Rough figures, taken from calculations and perturbed at random

With approximate HSE06, we obtain for Mg in place of one Hf atom paired with Ta replacing a Hf atom in o-HfO2 [Pca21] an energy gain upon Mg_Hf(-2) + Ta_Hf(+1) → Mg_Hf–Ta_Hf(-1) of 0.59 eV.